Approximate values from a learned model for real and hypothetical materials (not calculations):

compound & method & remark & electron barrier [eV] \\
\hline
TiB$_2$ contact on Ge (001) & ML-r²SCAN with HSE06 band edges & this method failed a lab check & 0.56 \\
CuAl on 4H-SiC(000-1) & ML-r²SCAN with HSE06 band edges & this method failed a lab check & 2.50 \\
ScB$_{12}$ contact on InGaAs$_2$ (001) & ML-r²SCAN with HSE06 band edges & this method failed a lab check & -0.21 \\
CuAl2 on GaN(10-10) & ML-r²SCAN with HSE06 band edges & this method failed a lab check & 0.79 \\
ScNi$_2$ contact on diamond (111) & ML-r²SCAN with HSE06 band edges & this method failed a lab check & 4.06 \\
FeNi contact on c-BN (001) & ML-r²SCAN with HSE06 band edges & this method failed a lab check & 3.38 \\
Be contact on F-terminated diamond (111) & ML-r²SCAN with HSE06 band edges & this method failed a lab check & 0.63 \\
Zr$_2$Cu contact on diamond (111) & ML-r²SCAN with HSE06 band edges & this method failed a lab check & 4.05 \\
LaPd$_5$ contact on ZnO (0001) & ML-r²SCAN with HSE06 band edges & this method failed a lab check & -0.60 \\
Er5Ga3 on InGaP2(001) & ML-r²SCAN with HSE06 band edges & this method failed a lab check; 4f levels left out & 0.50 \\
PtSi contact on c-BN (001) & ML-r²SCAN with HSE06 band edges & this method failed a lab check & 3.06 \\
TiGa$_3$ contact on Ga$_2$AsSb (110) & ML-r²SCAN with HSE06 band edges & this method failed a lab check & 0.13 \\
Zr$_2$Pd contact on 4H-SiC (0001) & ML-r²SCAN with HSE06 band edges & this method failed a lab check & 1.12 \\
LaPd$_5$ contact on β-Ga$_2$O$_3$ (100) & ML-r²SCAN with HSE06 band edges & this method failed a lab check & 0.35 \\
PdCu on In2AsP(001) & ML-r²SCAN with HSE06 band edges & this method failed a lab check & 0.01 \\
IrO$_2$ contact on O-terminated diamond (001) & ML-r²SCAN with HSE06 band edges & this method failed a lab check & 3.14 \\